Machine-learning estimates for possibly hypothetical materials:

Pnma Sr2Si(001) on R-3m RbHoS2(10-11); ML-r2SCAN+rVV10 with HSE06 band edges (remark: 4f levels left out); valence band lineup (Sr2Si measured from RbHoS2): 2.89 eV